At the ML model of a learned potential level, amorphous Si58Al42 oxynitride with 40% N shows a density ρ of 2.79 g/cm^3.
At the ML-HSE06 + spin-orbit coupling level, the interface of GaSb0.75As0.25 with In0.5Ga0.5As0.8125P0.0625Sb0.125 on In0.49Ga0.51As(001) (remark: this method failed a lab check) shows a band offset CBM(In0.5Ga0.5As0.8125P0.0625Sb0.125) − CBM(GaAs0.25Sb0.75) of -0.58 eV.
At the ML-r2SCAN with HSE06's shift level, a-GeTeSe (atomic ratio Ge:Te:Se = 17:73:10) (remark: a learned potential made the glass; this method failed a lab check) shows a predicted band gap energy by the Tauc method of 0.67 eV.
According to ML-DFT-r2SCAN, Ba3Hf3ZrP4 (P63/mmc) has a modulus of rigidity (G) of 31.7 GPa.
According to ML-DFT-r2SCAN, amorphous Co80Nb13B7 (remark: a learned potential made the glass; the modulus is about 15% above a fully relaxed glass's) has a Young's modulus E of 160 GPa.
At the ML-DFT-r2SCAN level, TaCo5Ga4 (P4/mmm) shows a plasma energy ħω_p of 3.54 eV.
At the ML-r2SCAN with HSE06 band edges level, Na at the Ba position (NaBa) in barium oxide (Fm-3m) (at the chemical potential limit most favorable to the defect) (remark: further charges may be stable) shows a formation energy ΔEf with the Fermi level at the center of the bandgap of -0.33 eV.
According to ML-DFT-r2SCAN, amorphous Hf44Zr41Lu10Ti5 oxide (remark: a learned potential made the glass) has a static relative permittivity of 20.9.
At the ML-r2SCAN+rVV10 level, the Au(001)/KBr(110) interface (remark: this method failed a lab check) shows a work of separation of 0.48 J m⁻².
At the ML-HSE06 + spin-orbit coupling level, the interface of InP0.5625As0.4375 with GaAs on GaAs(001) (remark: this method failed a lab check) shows a band offset CBM(GaAs) − CBM(InAs0.4375P0.5625) of 0.34 eV.
According to ML-r2SCAN+rVV10 with HSE06 band edges, a film of LaCd(110) [Pm-3m] on InP(110) [F-43m] (remark: this method failed a lab check) has a Schottky barrier Φn of 0.20 eV.
According to ML-r2SCAN on a learned potential's paths, Pb vacancy hopping in lead metasilicate (C2/c) (ion charge: 2, path: the easiest) has a migration energy of 1.39 eV.
At the ML-r2SCAN with HSE06's shift level, a-ZnTeSe (atomic ratio Zn:Te:Se = 17:48:35) (remark: a learned potential made the glass; this method failed a lab check) shows a predicted band gap energy by the Tauc method of 0.77 eV.
According to ML-TASK, Zn2Si5O12 (P212121) has a predicted band gap of 6.23 eV.
According to ML-DFT-r2SCAN, Zr3Rh (I-42m) has a predicted band gap of 0.00 eV.
According to ML-DFT-HSE06, malayaite (CaSnSiO5) has a predicted band gap of 5.31 eV.